Surrogate-model predictions

formula; method; remark; work of separation W_sep [J/m^2]
film of fluorite-type PtIn2(111) on hexagonal NiSb(0001); estimated r²SCAN+rVV10; -; 2.32
RuAl(110)/Bi2O3(010) (bismite structure) interface; estimated r²SCAN+rVV10; this method failed a lab check: a work of adhesion's change between two substrates; 1.18
film of cubic CuI(100) on chalcopyrite CuAlTe2(001); estimated r²SCAN+rVV10; -; 1.18
film of trigonal TiS2(0001) on cubic Mg3NF3(100); estimated r²SCAN+rVV10; -; 0.58
film of tetragonal Sn(110) on rhombohedral BaTiF6(11-20); estimated r²SCAN+rVV10; this method failed a lab check: work of separation; 0.26
film of orthorhombic Ni2Si(001) on rhombohedral InBO3(10-11); estimated r²SCAN+rVV10; this method failed a lab check: work of separation; 1.37
film of CsCl-type HoMg(110) on cubic ZnS(110); estimated r²SCAN+rVV10; this method failed a lab check: work of separation; 2.07
film of rhombohedral CaPtF6(01-12) on columbite-type MgNb2O6(100); estimated r²SCAN+rVV10; -; 0.77
film of D019 Ti3Al(20-21) on anti-ThCr2Si2-type Gd2BiO2(001); estimated r²SCAN+rVV10; -; 2.93
film of tetragonal Ta5Si3(110) on cubic LaPd3(110); estimated r²SCAN+rVV10; -; 3.69
Fm-3m DyH2(111) on P-3m1 Tm2O2S(0001); estimated r²SCAN+rVV10; this method failed a lab check: work of separation; 2.35
film of face-centered cubic Au(100) on stannite-type Cu2CdGeTe4(110); estimated r²SCAN+rVV10; this method failed a lab check: work of separation; 1.4
film of cubic ScSe(100) on cubic antiperovskite Na3OCl(100); estimated r²SCAN+rVV10; this method failed a lab check: work of separation; 1.21
film of D019 Ti3Al(10-10) on NaCl-type InTe(110); estimated r²SCAN+rVV10; -; 2.3
film of L12 ScRh3(110) on cubic Li2Te(111); estimated r²SCAN+rVV10; this method failed a lab check: work of separation; 1.58
film of NaCl-type ThP(100) on cubic CdS(100); estimated r²SCAN+rVV10; this method failed a lab check: work of separation; 1.38
film of monoclinic CuAl(10-1) on tetragonal Bi2OS2(001); estimated r²SCAN+rVV10; this method failed a lab check: work of separation; 0.97
film of tetragonal AgAuF4(100) on tetragonal Sr2TiO4(001); estimated r²SCAN+rVV10; -; 0.91
film of hexagonal Tc(10-11) on tetragonal ZrAl3(101); estimated r²SCAN+rVV10; -; 4.32
film of hexagonal InN(10-10) on tetragonal NiF2(100); estimated r²SCAN+rVV10; -; 0.97
film of tetragonal NbRu(101) on hexagonal Sr3GaN3(10-11); estimated r²SCAN+rVV10; this method failed a lab check: work of separation; 1.64
film of bcc Cs(100) on body-centered cubic Na(110); estimated r²SCAN+rVV10; -; 0.24
Pmmn Cu3Al(001) on P4/mbm Ta3B2(110); estimated r²SCAN+rVV10; -; 3.89
Fd-3m NdMg2(100) on Fm-3m BaO(100); estimated r²SCAN+rVV10; this method failed a lab check: work of separation; 1.08